Machine-learning estimates, not calculations

At the ML-estimated HSE06 level, F on As's site next to Zn on Ga's site in zinc-blende GaAs shows a binding energy with the Fermi level at mid-gap of 1.11 eV.

According to ML-estimated HSE06, the first-neighbour pair formed by a single P atom replacing Ga and Mn at a site normally held by In in CuAu-I ordered InGaAs2 (P-4m2) (an ordered alloy) has a binding energy, neutral complex from neutral partners of 0.87 eV.

According to ML-estimated HSE06, Se at a site normally held by O as a nearest neighbour of Hf on the Ga sublattice in InGaZnO4 (P2/m) (an ordered alloy) has a fixed-charge binding energy (q = +3) of -0.65 eV.

At the ML-HSE06 level, the Li_i defect adjacent to Mn at a site normally held by Al in 2H-AlN shows a complex binding energy, Mn_Al(+1) + Li_i(+1) → Mn_Al–Li_i(+2) of -0.36 eV.

According to estimated HSE06, a complex of indium at a hafnium site and potassium replacing a hafnium atom in monoclinic HfO2 has a binding energy (positive if they attract) (In_Hf(-1) + K_Hf(+1) → In_Hf–K_Hf(0)) of 0.91 eV.

At the ML-estimated HSE06 level, C on Ga's site next to interstitial Ga in wurtzite GaN shows a binding energy (positive if they attract) (Fermi level at mid-gap) of 2.47 eV.

According to ML-predicted HSE06, a complex of Be on the Hf site and a Be atom occupying a Hf site in Hf0.5Zr0.5O2 in hafnia's polar orthorhombic form, with Hf and Zr in alternate (001) planes has a charge-neutral pair binding energy of 2.16 eV.

According to ML-predicted HSE06, a nearest-neighbor pair of a K_i interstitial and a tellurium atom occupying a silicon site in diamond cubic Si has a reaction energy gain for Te_Si(0) + K_i(+1) → Te_Si–K_i(+1) of 0.41 eV.

According to estimated HSE06, the B_Si-Mg_Si complex in 4H-SiC has a binding energy for E_F pinned at the valence band's top of 0.71 eV.

At the estimated HSE06 level, a complex of substitutional As on the Ge sublattice and a Cu atom at an interstitial site in diamond-cubic Ge shows a binding energy, neutral complex from neutral partners of 0.1 eV.

At the estimated HSE06 level, substitutional Te on the Se site immediately neighbouring Hf at a site normally held by W in 2H-WSe2 shows an equilibrium binding energy at mid-gap of 0 eV.

At the ML-estimated HSE06 level, In on Zr's site next to Ta on Zr's site in monoclinic ZrO2 shows an energy released by the reaction In_Zr(-1) + Ta_Zr(+1) → In_Zr–Ta_Zr(0) of 0.28 eV.

At the ML-predicted HSE06 level, a complex of substitutional barium on the tin sublattice and gallium replacing a tin atom in rutile SnO2 (P42/mnm) shows a binding energy (positive if they attract) (Ba_Sn(+1) + Ga_Sn(0) → Ba_Sn–Ga_Sn(+1)) of 1.43 eV.

According to ML-HSE06, the As_Sc substitutional defect in the first coordination shell of Zr substituting for Sc in C-type Sc2O3 has a charge-conserving binding energy for As_Sc(+2) + Zr_Sc(+1) → As_Sc–Zr_Sc(+3) of -0.17 eV.

At the ML-predicted HSE06 level, the Be_Ga-Cd_Ga pair in zinc-blende GaP (F-43m) shows a binding energy (positive if they attract) (Fermi level at mid-gap) of -0.29 eV.

According to surrogate HSE06, Ag on Zn's site next to Na on Zn's site in zinc-blende ZnS has a stabilization energy of the pair in Ag_Zn(-1) + Na_Zn(-1) → Ag_Zn–Na_Zn(-2) of -0.4 eV.

According to ML-estimated HSE06, an extra Cu atom between lattice sites paired with a single Co interstitial at nearest-neighbour distance in bixbyite In2O3 (Ia-3) has a binding energy of the neutral pair of 0.07 eV.

At the ML-predicted HSE06 level, a single Na interstitial and a single Cl interstitial side by side in β-Ga2O3 (C2/m) shows a fixed-charge binding energy (q = 0) of 0.79 eV.

According to estimated HSE06, Fe on Ti's site next to interstitial C in rutile TiO2 has a binding energy (positive if they attract) (Fermi level at mid-gap) of 0.57 eV.

At the ML-predicted HSE06 level, Ca on Si's site next to interstitial Fe in α-quartz SiO2 shows a binding energy for all-neutral constituents of 5.1 eV.

At the ML-predicted HSE06 level, a complex of boron substituting for indium and tungsten on the indium site in zinc-blende InP shows a binding energy (positive if they attract) (B_In(0) + W_In(+3) → B_In–W_In(+3)) of 0.04 eV.

At the estimated HSE06 level, Hf replacing an Al atom paired with Se substituting for O in α-Al2O3 shows a neutral binding energy of 0.43 eV.

According to surrogate HSE06, Bi replacing a Ge atom paired with a Pd atom occupying a Ge site in zinc-blende SiGe (F-43m) (an ordered alloy) has a binding energy with the Fermi level at the conduction band's bottom of 0.6 eV.

At the ML-predicted DFT-HSE06 level, an interstitial vanadium atom next to an interstitial H atom in wurtzite beryllia (P63mc) shows an association energy (neutral defects, > 0 is attractive) of 4.26 eV.

At the ML-estimated HSE06 level, a complex of F on the O site and a Sn atom occupying an Y site in cubic Y2O3 shows a binding energy associated with F_O(-1) + Sn_Y(-1) → F_O–Sn_Y(-2) of 0.87 eV.

According to estimated HSE06, the nearest-neighbour configuration of the Sn-on-Sr substitution and the Nb-on-Ti substitution in tetragonal SrTiO3 (I4/mcm) has a defect-pair binding energy for Nb_Ti(+1) + Sn_Sr(+2) → Nb_Ti–Sn_Sr(+3) of -0.04 eV.

At the ML-HSE06 level, a hydrogen atom at an interstitial site beside a barium atom occupying a silicon site in zircon, ZrSiO4 shows a binding energy (positive if they attract) (Ba_Si(-1) + H_i(+1) → Ba_Si–H_i(0)) of 1.36 eV.

According to ML-estimated HSE06, the Ni interstitial next to a single Be atom replacing B in cubic BN has a complex binding energy for total charge +1 of 2.18 eV.

According to estimated HSE06, the Co_i defect and the V_O defect side by side in rhombohedral perovskite LaAlO3 has an energy released by the reaction v_O(+1) + Co_i(+1) → v_O–Co_i(+2) of 0.72 eV.

According to estimated HSE06, the first-neighbour pair formed by As substituting for C and the Na interstitial in C (Fd-3m) has a binding energy (positive if they attract) (As_C(0) + Na_i(+1) → As_C–Na_i(+1)) of 0.37 eV.

According to surrogate HSE06, Se in place of one O atom paired with Ti on the Ce site in fluorite CeO2 has a Fermi-level-dependent binding energy at mid-gap of 1.09 eV.

At the ML-estimated HSE06 level, a nearest-neighbor pair of Zr substituting for Si and an In_Si substitution in β-Si3N4 shows a binding energy of the +1 complex of 0.16 eV.